According to an ML model of a dielectric-dependent hybrid + spin-orbit coupling, LaSc0.75Y0.25O3/BaSnO3 on SrTiO3(001) (remark: this method failed a lab check) has a VBM of the first layer relative to the second layer of 0.77 eV. According to ML-r²SCAN+rVV10, C₁₄H₁₅NO₂Se (P1̄) has a hole effective mass of 7.7 m0. According to ML-r²SCAN+rVV10 with HSE06 band edges, I222 Ag2BaSnS4(100) on P4/nmm PbClF(001) has a VBM of the film relative to the substrate of 2.75 eV. At the ML-r²SCAN+U level, ScTiWO6 (P42nm) (at 300 K) shows an isotopically pure lattice thermal conductivity of 7.8 W/m·K.